formula  method  remark  hole barrier from the first layer into the second [eV]
In0.125Ga0.875Sb/AlAs0.8125Sb0.1875 on GaAs(001)  ML-HSE06 with spin–orbit coupling  this method failed a lab check  1.42
In0.5Al0.5As0.125P0.875/ZnSe on GaAs(001)  ML-HSE06 with spin–orbit coupling  this method failed a lab check  0.28
InAlAs (In fraction 0.875)/In0.5Al0.1875Ga0.3125As0.5Sb0.5 interface, pseudomorphic on InP(110)  ML-HSE06 with spin–orbit coupling  this method failed a lab check  -0.44
AlPSb (Sb fraction 0.25)/GaAs interface, pseudomorphic on GaAs(110)  ML-HSE06 with spin–orbit coupling  this method failed a lab check  -0.35
Al0.3125Ga0.6875As0.3125Sb0.6875/GaAsSb (Sb fraction 0.6875) interface, pseudomorphic on In0.9375Ga0.0625P(001)  ML-HSE06 with spin–orbit coupling  this method failed a lab check  -0.14
In0.125Al0.875As0.25Sb0.75/InGaAs (In fraction 0.625) interface, pseudomorphic on InP(001)  ML-HSE06 with spin–orbit coupling  this method failed a lab check  0.32
Hg0.1875Mg0.8125Se0.5625Te0.4375/HgMgSe (Hg fraction 0.375) interface, pseudomorphic on InP(001)  ML-HSE06 with spin–orbit coupling  this method failed a lab check  0.42
GaAs/Hg0.125Zn0.875S0.0625Se0.9375 on In0.375Al0.625As(001)  ML-HSE06 with spin–orbit coupling  this method failed a lab check  0.78
InGaP (In fraction 0.125)/SiGe (Ge fraction 0.40625) interface, pseudomorphic on GaAs(001)  ML-HSE06 with spin–orbit coupling  this method failed a lab check  -0.43
InGaP (In fraction 0.3125)/In0.5Al0.5As0.375P0.625 interface, pseudomorphic on InP(001)  ML-HSE06 with spin–orbit coupling  this method failed a lab check  0.27
AlGaN (Al fraction 0.875)/InGaN (In fraction 0.25) interface, pseudomorphic on GaN(10−10)  ML-HSE06 with spin–orbit coupling  this method failed a lab check  -0.73
AlGaSb (Al fraction 0.625)/GaAs interface, pseudomorphic on InP0.6875Sb0.3125(001)  ML-HSE06 with spin–orbit coupling  this method failed a lab check  0.03
SiGe (Ge fraction 0.9375)/Si0.34375Ge0.5625Sn0.09375 interface, pseudomorphic on Ge(001)  ML-HSE06 with spin–orbit coupling  this method failed a lab check  0.09
In0.25Ga0.75P0.375Sb0.625/InP interface, pseudomorphic on In0.375Al0.4375Ga0.1875Sb(001)  ML-HSE06 with spin–orbit coupling  this method failed a lab check  0.58
InAlAs (In fraction 0.5625)/In0.375Al0.625As0.125Sb0.875 interface, pseudomorphic on InP(001)  ML-HSE06 with spin–orbit coupling  this method failed a lab check  -0.89
InGaAs (In fraction 0.9375)/In0.75Al0.1875Ga0.0625P interface, pseudomorphic on GaSb(001)  ML-HSE06 with spin–orbit coupling  this method failed a lab check  0.24